Learned estimates of DFT results for possibly hypothetical materials (not simulated directly)

formula, theory, remark, result
sulvanite-type Cu3VSe4(110) on a GaSe(0001) (P6_3/mmc) substrate, ML-r²SCAN+rVV10 with HSE06 band edges, -, valence band offset of Cu3VSe4 with respect to GaSe 1.0 eV
I4/mmm Th2N2Te(103) on P63/m Ba4Ta2O9(10-10), ML-r²SCAN+rVV10 with HSE06 band edges, -, valence band offset of Th2N2Te with respect to Ba4Ta2O9 2.6 eV
cubic Sc4C3(100) on a trigonal La2O2S(01-11) substrate, ML-r²SCAN+rVV10 with HSE06 band edges, -, valence band offset of Sc4C3 with respect to La2O2S 3.2 eV
NaCl-type LiH(100) on a cubic InAs(110) substrate, ML-r²SCAN+rVV10 with HSE06 band edges, -, valence band offset of LiH with respect to InAs -1.2 eV
C2/c SrSiO3(10-1) on Pnnm RuSb2(010), ML-r²SCAN+rVV10 with HSE06 band edges, -, valence band offset of SrSiO3 with respect to RuSb2 -3.5 eV
P4/nmm WO3(001) on C2/c LaNbO4(110), ML-r²SCAN+rVV10 with HSE06 band edges, -, valence band offset of WO3 with respect to LaNbO4 -1.6 eV
Fm-3m BaSe(100) on Cmcm InBr(110), ML-r²SCAN+rVV10 with HSE06 band edges, -, valence band offset of BaSe with respect to InBr -0.9 eV
P-3m1 Tm2O2S(01-11) on Pnma YFeO3(100), ML-r²SCAN+rVV10 with HSE06 band edges, 4f levels left out, valence band offset of Tm2O2S with respect to YFeO3 1.1 eV
P21/c Mg3P2O8(011) on Fd-3m Y2Ti2O7(110), ML-r²SCAN+rVV10 with HSE06 band edges, -, valence band offset of Mg3P2O8 with respect to Y2Ti2O7 -0.7 eV
Pnma Ca3SiO(001) on Fd-3m Si(110), ML-r²SCAN+rVV10 with HSE06 band edges, -, valence band offset of Ca3SiO with respect to Si 0.7 eV
olivine-type Ca2GeO4(101) on a defect chalcopyrite ZnIn2Te4(100) substrate, ML-r²SCAN+rVV10 with HSE06 band edges, -, valence band offset of Ca2GeO4 with respect to ZnIn2Te4 -1.3 eV
monoclinic LaNbO4(22-1) on a half-Heusler ScPtSn(100) substrate, ML-r²SCAN+rVV10 with HSE06 band edges, -, valence band offset of LaNbO4 with respect to ScPtSn -3.8 eV
"rhombohedral ZnPdF6(01-12) on a cubic RbBr(100) substrate, fit 2", ML-r²SCAN+rVV10 with HSE06 band edges, -, valence band offset of ZnPdF6 with respect to RbBr -3.0 eV
chalcopyrite MgGeAs2(100) on a zinc-blende BeTe(110) substrate, ML-r²SCAN+rVV10 with HSE06 band edges, -, valence band offset of MgGeAs2 with respect to BeTe 0.2 eV
scheelite-type ZrGeO4(001) on a cubic AlAs(100) substrate, ML-r²SCAN+rVV10 with HSE06 band edges, -, valence band offset of ZrGeO4 with respect to AlAs -4.0 eV
C2/c BeP2(110) on I-42d CuInTe2(110), ML-r²SCAN+rVV10 with HSE06 band edges, -, valence band offset of BeP2 with respect to CuInTe2 -0.3 eV
rhombohedral NaTlO2(10-14) on an orthorhombic PtO2(100) substrate, ML-r²SCAN+rVV10 with HSE06 band edges, -, valence band offset of NaTlO2 with respect to PtO2 -0.7 eV
"cubic ZnS(110) on a tetragonal SrTiN2(001) substrate, fit 2", ML-r²SCAN+rVV10 with HSE06 band edges, -, valence band offset of ZnS with respect to SrTiN2 -1.5 eV
trigonal TiS2(0001) on a rhombohedral GeSb2Te4(0001) substrate, ML-r²SCAN+rVV10 with HSE06 band edges, -, valence band offset of TiS2 with respect to GeSb2Te4 -0.5 eV
hexagonal BN(0001) on a cubic GaAs(110) substrate, ML-r²SCAN+rVV10 with HSE06 band edges, -, valence band offset of BN with respect to GaAs -1.6 eV
R3m InSe(0001) on Fd-3m Si(100), ML-r²SCAN+rVV10 with HSE06 band edges, -, valence band offset of InSe with respect to Si 0.0 eV
cubic C(100) on a zinc-blende ZnTe(110) substrate, ML-r²SCAN+rVV10 with HSE06 band edges, -, valence band offset of C with respect to ZnTe -0.1 eV
cubic CaF2(110) on a hexagonal CuI(10-10) substrate, ML-r²SCAN+rVV10 with HSE06 band edges, -, valence band offset of CaF2 with respect to CuI -4.6 eV
cubic CaS(100) on an orthorhombic Sc2Se3(001) substrate, ML-r²SCAN+rVV10 with HSE06 band edges, -, valence band offset of CaS with respect to Sc2Se3 -1.0 eV